A machine-learned model estimated all of the following values to approximate the stated functional; they are not calculations or measurements. Some random noise has been added.

The value we adopt for the estimated HSE06 hybrid DFT binding energy (positive if they attract) (between neutral defects) of Ru on Ti's site next to interstitial Co in rutile TiO2 (P42/mnm) is about 2.7 eV.
For a Si-on-O substitution paired with the Pd interstitial in B4 zinc monoxide, the binding energy (positive = bound) for neutral pair from neutral constituents at the estimated HSE06 hybrid DFT level of theory is about 3.1 eV.
If you need the binding energy of the complex for neutral pair from neutral constituents (energy released on pairing) for the copper–oxygen complex (Cu_Si–O_C) in 4H-silicon carbide, estimated HSE06 hybrid DFT gives about 4.3 eV.
Within estimated HSE06 hybrid DFT, the E_bind (neutral pair from neutral constituents, > 0 is attractive) for the F(Sb)-Na(Ga) associate in GaSb-I comes to about 2.8 eV.
Property: E$_b$ for neutral defects (energy cost of separating the pair); system: the complex formed by bromine incorporated on the oxygen sublattice and ruthenium in an interstitial position in θ-Al$_2$O$_3$ (C2/m); estimated HSE06 hybrid DFT value: 0.01 eV.
